{"compound": "tetragonal Ti2Rh2In", "space_group": "P4/mbm, #127", "method": "ML-DFT (r2SCAN)", "elastic constant (C13) [GPa]": 125}